| Formula | Space group | Functional | Shear modulus of elasticity [GPa] |
|---|---|---|---|
| Ba2FeScO6 | Fm-3m | ML-r2SCAN+U | 97 |
| Ba2Zn4GeSi3 | P-4m2 | ML-DFT-r2SCAN | 40.2 |